At the ML-r2SCAN+rVV10 level, the ZrSiSe/monolayer PdS₂ contact shows an unrelaxed interfacial cleavage energy of 0.28 J m⁻².

At the ML-r2SCAN with HSE06 band edges level, the ScPd₂Ga/O-terminated diamond(110) interface (remark: this method failed a lab check) shows an electron Schottky barrier of 3.84 eV.

At the ML-r2SCAN with HSE06 band edges level, a bismuth monovacancy in bismuth nickel plutonium oxide BiNiPuO₆ in No. 163 (remark: further charges may be stable) shows a (0/-) defect level above the top of the valence band of 0.78 eV.

At the ML-HSE06 level, the lead praseodymium sulfide PbPr₂S₄ in No. 122 shows an optical dielectric constant of 8.3.

At the ML-r2SCAN+rVV10 level, the (110) surface of RbEuAsP3 in P21/c shows a specific surface energy of 0.49 J m⁻².

At the ML-HSE06 level, Ac3Pa2C5S2 in I4/mmm shows a predicted band gap Eg of 0.00 eV.

According to ML-r²SCAN, Ga₂₂.₇Zn₁₀.₁Te₇.₇O₅₉.₅ glass (remark: a learned potential made the glass) has an ε(0) of 12.7.

According to ML-r²SCAN, beryllium monoxide in No. 160 (temperature: 300) has an average LTC at 300 K excluding isotope scattering, from r2SCAN Boltzmann transport calculations of 267 W/m·K.

At the ML-r²SCAN level, ordered BeTe₀.₅Se₀.₅ in No. 160 shows an optical dielectric constant calculated with r2SCAN of 6.26.

According to ML-r2SCAN, quasi-harmonic to first order, AlTiSbO6 in P42nm has a mean linear thermal expansion coefficient at 300 K from r2SCAN of 5.0 ppm/°C.

At the ML-r2SCAN with HSE06 band edges level, a neodymium substitutional on cadmium in magnesium cadmium sulfide Mg₂CdS₃ in No. 9 (remark: further charges may be stable; 4f levels left out) shows a (0/-) defect level above the top of the valence band of 3.52 eV.

At the ML-r²SCAN level, WRh₂Zn₄ intermetallic in No. 71 shows an elastic shear modulus of 70 GPa.

According to ML-r²SCAN, the Ir₃Zr/amorphous ZrO₂ interface (remark: a learned potential made the glass) has a work of separation with slabs frozen at the interface geometry of 3.15 J m⁻².

According to ML-r2SCAN+rVV10, 2L-GeP₂S₆ (remark: this method failed a lab check) has a work of adhesion of 0.259 J m⁻².

At the ML-r²SCAN level, the (010) surface of Au16Sn7WTe8S16 in Fmm2 shows a specific surface energy of 0.22 J m⁻².

According to ML-r²SCAN, LaPd2AlP in P4/nmm has an elastic shear modulus of 44.9 GPa.